# Predictions of a model fitted to DFT (not calculations)

Formula  Symmetry  Functional  Result
monoclinic SeO2F2  P2_1/c  ML-r2SCAN+rVV10, quasi-harmonic to first order  mean linear thermal expansion coefficient at room temperature from r2SCAN 29.3 ×10⁻⁶ K⁻¹
In2Hg3Se2S6  R3  ML-r2SCAN+rVV10, quasi-harmonic to first order  mean linear thermal expansion coefficient at room temperature from r2SCAN 9.3 ×10⁻⁶ K⁻¹
rhombohedral Zr7Cd2O16  R-3  ML-r2SCAN meta-GGA  orientation-averaged linear expansion coefficient α(300 K) 7.6 ×10⁻⁶ K⁻¹
triclinic GaSb3O6  P-1  ML-r2SCAN meta-GGA  orientation-averaged linear expansion coefficient α(300 K) 11.4 ×10⁻⁶ K⁻¹
tetragonal ZnRhCaSi2  I-4m2  ML-r2SCAN, quasi-harmonic to first order  mean linear thermal expansion coefficient at room temperature from r2SCAN 12.6 ×10⁻⁶ K⁻¹
rhombohedral Ga2Fe5  R-3m  ML-r2SCAN, quasi-harmonic to first order  mean linear thermal expansion coefficient at room temperature from r2SCAN 13.8 ×10⁻⁶ K⁻¹
orthorhombic CoMnSb  Pnma  ML-r2SCAN meta-GGA  orientation-averaged linear expansion coefficient α(300 K) 15.3 ×10⁻⁶ K⁻¹
hexagonal WSeS  P-6m2  ML-r2SCAN+rVV10  orientation-averaged linear expansion coefficient α(300 K) 7.2 ×10⁻⁶ K⁻¹